1. Zr$_2$SiMoO$_8$ (space group P$\bar{1}$): ML-r²SCANh total (electronic + ionic) dielectric constant 20.2
2. largely disordered SrTi/a-ZrO$_2$: ML-r²SCAN (remark: a learned potential made the glass) ideal work of separation with unrelaxed surfaces 3.99 J/m^2
3. ordered Cd$_{0.6}$Zn$_{0.4}$Te$_{0.2}$Se$_{0.8}$ (space group C2), Y$_{\mathrm{Cd}}$: ML-r²SCAN+rVV10 with HSE06 band edges (remark: further charges may be stable) (0/+1) defect level above the top of the valence band 1.62 eV
4. Nb (space group Im$\bar{3}$m), dilute Hf solute: ML-r²SCAN enthalpy of solution from the pure element 0.28 eV
5. β-Al0.5In0.25Ga1.25O3/β-Al1.25In0.25Ga0.5O3 on β-Al1.5Ga0.5O3(001): an ML model of a dielectric-dependent hybrid with spin–orbit coupling (remark: this method failed a lab check) band offset VBM(β-Al$_{0.5}$In$_{0.25}$Ga$_{1.25}$O$_3$) − VBM(β-Al$_{1.25}$In$_{0.25}$Ga$_{0.5}$O$_3$) 0.29 eV
6. Ba$_3$Sr/a-Al$_2$O$_3$: ML-r²SCAN (remark: a learned potential made the glass; this method failed a lab check) effective metal work function 3.28 eV
7. RbSb$_4$F$_{13}$ (space group I$\bar{4}$): ML-r²SCAN (remark: without LO-TO splitting) top zone-centre optical mode 569 1/cm
8. BaAgSnNbO6 (space group #216): ML-HSE predicted band gap E$_g$ 4.14 eV
9. BiPb/a-HfO$_2$: ML-r²SCAN (remark: a learned potential made the glass; this method failed a lab check) effective metal work function 4.25 eV
10. CaZn2Si2O7 (space group Cmcm), (111) surface, from the bulk band edges: ML-HSE ionization energy 7.47 eV
11. glassy Si$_{0.56}$B$_{0.35}$Al$_{0.09}$O$_x$: ML-r²SCAN+rVV10 (remark: a learned potential made the glass) tensile modulus 49.9 GPa
12. La$_{0.5}$Y$_{0.5}$LuO$_3$/lead metastannate heterojunction on a (001) Ba$_{0.5}$Pb$_{0.5}$TiO$_3$ substrate: an ML model of a dielectric-dependent hybrid with spin–orbit coupling (remark: this method failed a lab check) band offset VBM(La$_{0.5}$Y$_{0.5}$LuO$_3$) − VBM(PbSnO$_3$) 0.02 eV
13. ScNiSi deposited on O-terminated diamond(111): ML-r²SCAN with HSE06 band edges (remark: this method failed a lab check) electron barrier height 4.14 eV
14. C16H12Ag2B8 (space group P21), C and B on each other's sites, charge: 0: ML-r²SCAN+rVV10 formation energy of a close antisite pair 1.09 eV
15. CuZn$_2$O$_3$ (space group Cmc2$_1$): ML-HSE06+D3 predicted band gap E$_g$ 2.67 eV
16. CoKF$_3$ (space group C2/m): ML-r²SCAN+U bulk modulus B$_0$ 63 GPa
17. GaMoO3 (space group Cmcm): ML-r²SCAN+U G 64 GPa
18. Lu on diamond(110): ML-r²SCAN with HSE06 band edges (remark: this method failed a lab check) electron barrier height 4.31 eV
19. amorphous SiO$_2$/HfO$_2$ with a mixed-oxide dipole layer (50% Pb, 50% Ra): ML-r²SCAN (remark: a learned potential made the glass; this method failed a lab check; the HfO2 is largely crystalline) ΔV$_T$ -1.234 V
20. RaGe$_3$O$_4$ (space group P$\bar{6}$2c): ML-HSE predicted band gap E$_g$ 3.14 eV
21. In$_2$MgSiAs$_4$ (space group I$\bar{4}$2m): ML-HSEsol (remark: without LO-TO splitting) top zone-centre optical mode 394 1/cm
22. TiTh$_3$O$_8$ (space group Pca2$_1$), (121) facet: ML-r²SCAN surface energy 1.13 J/m^2
23. C13H18BrClO3 (space group P21), (10-3) surface, from the bulk band edges: ML-HSE ionization energy 6.43 eV
24. calcium stannate/PbHf$_{0.25}$Ge$_{0.75}$O$_3$ heterojunction on a (001) SrZrO$_3$ substrate: an ML model of a dielectric-dependent hybrid with spin–orbit coupling (remark: this method failed a lab check) band offset CBM(PbHf$_{0.25}$Ge$_{0.75}$O$_3$) − CBM(CaSnO$_3$) -0.12 eV